These calculated values have been blurred a little, so none is exact.

Question: For the interface between Er0.6Ga0.4O1.5 and GaN (remark: a learned potential made the glass; 4f levels left out), what is the VBO (GaN relative to Er0.6Ga0.4O1.5) in approximate r2SCAN with hybrid band edges? Answer: about 1.31 eV.
We report the approximate r2SCAN Q (diffusion) for diffusion of W-site Al via W vacancies in tungsten as about 5.5 eV.
As for a Be substitutional neighboring a Si substitutional in cubic diamond (carbon), the acceptor level (0/-1) below E_c with approximate HSE06 comes out at about 1.6 eV.
Going by approximate r2SCAN+rVV10 with HSE06 band edges, the VBO (ZrNBr relative to BiBrTe) for a bilayer with BiBrTe on top of ZrNBr (remark: this method failed a lab check: barrier for holes) should be about -1.24 eV.
Property: pairing energy (positive if bound) for neutral pair from neutral constituents; system: Ge on Ga's site next to Sn on Ga's site in beta-Ga2O3 (C2/m); approximate HSE06 value: about -0.5 eV.
Next is Mg on Ga's site next to a vacancy of N in wurtzite GaN (P63mc), where approximate HSE06 puts the metastable double donor level (+2/+1) below E_c at 2.79 eV.
The approximate r2SCAN with HSE06 band edges number for the p-type Schottky barrier height of ZrO2 with a crystalline Hf3TiN4 overlayer, interfacial oxygen 4.5 nm⁻² (remark: a learned potential made the glass; doubtful) is about 3.95 eV.
Property: Q (diffusion); system: diffusion of Co-site Pd via Co vacancies in hcp cobalt (P63/mmc); approximate r2SCAN value: about 2.6 eV.
Approximate r2SCAN+rVV10 with HSE06 band edges | Pnma BaCO3(001) on F-43m GaN(111)A | CBO (BaCO3 relative to GaN) | about 1.53 eV
The approximate r2SCAN E_rel (substitutional, Si atomic layer 2, main interface site = 0) for boron substituted for germanium or silicon at the interface of Si0.5Ge0.5 grown on Si(001) (sheet concentration of 1.69×10¹⁴ atoms/cm²) (remark: the alloy is an ordered stand-in) is 0.07 eV.
